interface of β-In0.25Al0.75GaO3 with β-Ga1.25Al0.75O3, strained to β-Al0.25Ga1.75O3 (010) | an ML model of a dielectric-dependent hybrid with spin–orbit coupling (remark: this method failed a lab check) | Ev(β-Al0.75In0.25GaO3) - Ev(β-Al0.75Ga1.25O3): 0.00 eV